Machine-learning estimates, not calculations

At the surrogate HSE06 level, C on the N site paired with a F atom at an interstitial site in wurtzite GaN (remark: shallow levels aren't counted) shows a transition level below conduction band (+2/0) of 2.28 eV.